Properties predicted by machine learning.

Within ML-r2SCAN meta-GGA, a crystalline Nb3Al/a-HfO2 gate stack (remark: a learned potential made the glass; this method failed a lab check) is found to have an effective work function of 3.8 eV.
a W3Rh/a-Al2O3 gate stack was studied in ML-r2SCAN meta-GGA (remark: a learned potential made the glass; this method failed a lab check), where its effective work function equals 4.3 eV.
Re3Lu on amorphous ZrO2 was studied in ML-r2SCAN meta-GGA (remark: a learned potential made the glass; this method failed a lab check), where its effective work function equals 3.7 eV.
a LaRh/a-ZrO2 gate stack was studied in ML-r2SCAN meta-GGA (remark: a learned potential made the glass; this method failed a lab check), where its effective work function equals 3.6 eV.
Within ML-r2SCAN meta-GGA, a crystalline WZrN2/a-HfO2 gate stack, with 4.5 interfacial O atoms per nm² (remark: a learned potential made the glass; this method failed a lab check) is found to have an effective work function of 4.4 eV.
a crystalline IrC/a-ZrO2 gate stack, with 2 interfacial O atoms per nm² was studied in ML-r2SCAN meta-GGA (remark: a learned potential made the glass; this method failed a lab check), where its effective work function equals 4.8 eV.
a Ni3Be/a-ZrO2 gate stack, with 4.5 interfacial O atoms per nm² was studied in ML-r2SCAN meta-GGA (remark: a learned potential made the glass; this method failed a lab check), where its effective work function equals 4.7 eV.
a largely disordered HfPt/a-ZrO2 gate stack was studied in ML-r2SCAN meta-GGA (remark: a learned potential made the glass; this method failed a lab check), where its effective work function equals 3.7 eV.
a largely disordered Pb3Al/a-HfO2 gate stack was studied in ML-r2SCAN meta-GGA (remark: a learned potential made the glass; this method failed a lab check), where its effective work function equals 3.8 eV.
Within ML-r2SCAN meta-GGA, an Au3Os/a-HfO2 gate stack (remark: a learned potential made the glass; this method failed a lab check) is found to have an effective work function of 4.7 eV.
an AuNb/a-Al2O3 gate stack was studied in ML-r2SCAN meta-GGA (remark: a learned potential made the glass; this method failed a lab check), where its effective work function equals 4.4 eV.
Within ML-r2SCAN meta-GGA, crystalline W3Os on amorphous ZrO2 (remark: a learned potential made the glass; this method failed a lab check) is found to have an effective work function of 4.2 eV.
a crystalline OsRh/a-SiO2 gate stack was studied in ML-r2SCAN meta-GGA (remark: a learned potential made the glass; this method failed a lab check), where its effective work function equals 4.9 eV.
Within ML-r2SCAN meta-GGA, MgSr on amorphous ZrO2 (remark: a learned potential made the glass; this method failed a lab check) is found to have an effective work function of 3.5 eV.
a Zn3Mo/a-HfSiO4 gate stack was studied in ML-r2SCAN meta-GGA (remark: a learned potential made the glass; this method failed a lab check), where its effective work function equals 4.1 eV.
a crystalline TiMoC2/a-ZrO2 gate stack was studied in ML-r2SCAN meta-GGA (remark: a learned potential made the glass; this method failed a lab check), where its effective work function equals 4.2 eV.
a TiSi3/a-Al2O3 gate stack was studied in ML-r2SCAN meta-GGA (remark: a learned potential made the glass; this method failed a lab check), where its effective work function equals 4.1 eV.
Within ML-r2SCAN meta-GGA, La3Mg on amorphous HfSiO4 (remark: a learned potential made the glass; this method failed a lab check) is found to have an effective work function of 3.7 eV.
Within ML-r2SCAN meta-GGA, a TaW/a-Al2O3 gate stack, with 7 interfacial O atoms per nm² (remark: a learned potential made the glass; this method failed a lab check) is found to have an effective work function of 4.5 eV.
Within ML-r2SCAN meta-GGA, a Be3Co/a-HfSiO4 gate stack (remark: a learned potential made the glass; this method failed a lab check) is found to have an effective work function of 4.0 eV.
a Mo3Be/a-Al2O3 gate stack was studied in ML-r2SCAN meta-GGA (remark: a learned potential made the glass; this method failed a lab check), where its effective work function equals 4.0 eV.
largely disordered CaHf on amorphous HfO2 was studied in ML-r2SCAN meta-GGA (remark: a learned potential made the glass; this method failed a lab check), where its effective work function equals 3.3 eV.
Ta3Mn on amorphous Al2O3 with 7 O/nm² between them was studied in ML-r2SCAN meta-GGA (remark: a learned potential made the glass; this method failed a lab check), where its effective work function equals 4.3 eV.
YW on amorphous Al2O3 was studied in ML-r2SCAN meta-GGA (remark: a learned potential made the glass; this method failed a lab check), where its effective work function equals 3.4 eV.
a Hf3V/a-HfO2 gate stack, with 4.5 interfacial O atoms per nm² was studied in ML-r2SCAN meta-GGA (remark: a learned potential made the glass; this method failed a lab check), where its effective work function equals 3.5 eV.
a Ca3Pt/a-HfO2 gate stack was studied in ML-r2SCAN meta-GGA (remark: a learned potential made the glass; this method failed a lab check), where its effective work function equals 3.3 eV.
Rh3Ti on amorphous HfO2 with 7 O/nm² between them was studied in ML-r2SCAN meta-GGA (remark: a learned potential made the glass; this method failed a lab check), where its effective work function equals 5.3 eV.
a crystalline OsCo/a-HfO2 gate stack was studied in ML-r2SCAN meta-GGA (remark: a learned potential made the glass; this method failed a lab check), where its effective work function equals 4.7 eV.
a Ta3La/a-ZrO2 gate stack was studied in ML-r2SCAN meta-GGA (remark: a learned potential made the glass; this method failed a lab check), where its effective work function equals 3.6 eV.
a crystalline HfLu/a-HfSiO4 gate stack was studied in ML-r2SCAN meta-GGA (remark: a learned potential made the glass; this method failed a lab check), where its effective work function equals 3.7 eV.
Within ML-r2SCAN meta-GGA, a Mg3Ba/a-Al2O3 gate stack, with 4.5 interfacial O atoms per nm² (remark: a learned potential made the glass; this method failed a lab check) is found to have an effective work function of 3.1 eV.
a CdTi/a-Al2O3 gate stack, with 2 interfacial O atoms per nm² was studied in ML-r2SCAN meta-GGA (remark: a learned potential made the glass; this method failed a lab check), where its effective work function equals 3.8 eV.